Estimated by a model fitted to DFT

According to ML-HSE06, substitutional Ge on the Zr sublattice paired with an extra, interstitial N atom in monoclinic ZrO2 (remark: shallow levels aren't counted) has a ε(+1/-1) − E_V of 2.63 eV.

At the ML-estimated HSE06 level, As on N's site next to Mn on Al's site in 2H-AlN shows a binding energy in the neutral charge state of 1.03 eV.